# Machine-learning estimates for known or invented materials (not calculations)

crystal, symmetry, case, functional, remark, result
ZrNb5C4, C2/m, (010) surface, an ML model of the study of adsorption in HSE06 (starting from r²SCAN's structures), -, adsorption energy of O by HSE06 -2.97 eV
TlFeO(CO3), Cc, -, ML-r²SCAN+U, -, mean electron effective mass 15.1 electron masses
Si3Mg5(221), "Cmmm, No. 65", -, ML-RPBE, -, adsorption energy of H by RPBE -0.38 eV
Hf28V20Ga21Au, "P-1, No. 2", -, ML-DFT-r2SCAN, -, predicted band gap 0.00 eV
C2/c Ba2ZnO3(010) on Cc Cu2SiS3(010), -, -, ML-r²SCAN+rVV10, this method failed a lab check, work of separation 0.52 J/m²
"β-In0.25Ga1.75O3/β-Al1.5In0.5O3, (010) orientation, at the in-plane lattice constant of β-Al1.25Ga0.75O3", -, -, an ML model of a dielectric-dependent hybrid+SOC, this method failed a lab check, electron barrier from the first layer into the second 1.08 eV
Ba2Rh, Pnma, -, ML-DFT-r2SCAN, without LO-TO splitting, highest zone-center phonon frequency 131 cm⁻¹
Mg6Zn7GaTe7O7, "R3, No. 146", -, ML-HSEsol, -, formation energy -1.41 eV per atom
LaGd3Lu12O24, "P2_1/m, No. 11", -, ML-DFT-r2SCAN, -, hole mass 4.2 m_e
Cs7BaPd12S16, Cm, (110) surface, ML-DFT-r2SCAN, -, surface energy 0.30 J/m²
"Al0.9375Ga0.0625N/In0.375Al0.625N, (10−10) orientation, at the in-plane lattice constant of Al0.1875Ga0.8125N", -, -, ML-HSE06+SOC, this method failed a lab check, electron barrier from the first layer into the second -1.44 eV
Ta in Ni at 550 K, -, -, ML-DFT-r2SCAN, -, free energy of segregation to grain boundaries -0.51 eV
Mo, "Im-3m, No. 229", dilute Y impurity, ML-DFT-r2SCAN, -, heat of solution from its element 1.68 eV
non-crystalline Al0.5Ta0.39Si0.11O1.94, -, -, ML-DFT-r2SCAN, a learned potential made the glass, predicted gap with tail states 3.80 eV
Na2MgGeO4, Pc, -, ML-DFT-r2SCAN, -, predicted band gap 4.16 eV
BaGeAl, "C2/m, No. 12", -, ML-DFT-r2SCAN, -, bulk modulus 42.6 GPa
RaCrF6, "C2/m, No. 12", -, ML-DFT-HSE06, -, predicted band gap 3.05 eV
Tl(0001) on La2O3(0001) (A-type sesquioxide structure), -, -, ML-r²SCAN+rVV10 with HSE06 band edges, -, electron barrier 1.98 eV
AlO(OH), "I4/m, No. 87", -, ML-DFT-r2SCAN, -, mean electron effective mass 0.46 electron masses
SnSe2, "P-3m1, No. 164", Sn_i, ML-DFT-HSE06, further charges may be stable, transition level above valence band (+1/0) 1.27 eV
CoAl/F-terminated diamond(110) interface, -, -, ML-DFT-r2SCAN, -, interface energy -3.21 J/m²
Tm5Rh4Ga10, P4/mbm, -, ML-DFT-r2SCAN, -, bulk modulus 113 GPa
RbLiSiO3(120), "P2_12_12_1, No. 19", -, ML-DFT-r2SCAN, -, surface energy 0.65 J/m²
amorphous Mg49Si33Sr18 oxide, -, -, ML-DFT-HSE06, a learned potential made the glass, predicted gap with tail states 5.16 eV